Predictions of a model fitted to DFT for materials that may not exist (not first-principles results)

Compound & Space group & Method & Remark & Result \\
\hline
tetragonal KOI & P4/nmm, #129 & ML-r²SCAN+rVV10 & - & CBM effective mass 0.97 mₑ \\
Ba solute in Pd at 900 K & - & ML-r2SCAN meta-GGA & - & Gibbs energy of GB segregation -1.37 eV \\
orthorhombic PaO(BO$_{3}$) & Pmma, #51 & ML-DD-r²SCANH & - & predicted band gap 5.84 eV \\
interface between Ir$_{3}$Os and ZrO$_{2}$ & - & ML-r2SCAN meta-GGA & a learned potential made the glass; this method failed a lab check & WF_eff 4.74 eV \\
PdSnSi & P21/c & ML-r2SCAN meta-GGA & - & intraband plasma frequency 4.78 eV \\
ScFe$_{2}$/β-Ga$_{2}$O$_{3}$(001) contact & - & ML-r²SCAN with HSE06 band edges & this method failed a lab check & Φ$_{Bn}$ -0.05 eV \\
monolayer GaSe on a ZrSiS electrode & - & ML-r²SCAN+rVV10 & - & unrelaxed work of adhesion 0.27 J m⁻² \\
monoclinic BaLa$_{2}$Ni$_{3}$Sn$_{3}$Pd & Pm, #6 & ML-r2SCAN meta-GGA & - & intraband plasma frequency 2.70 eV \\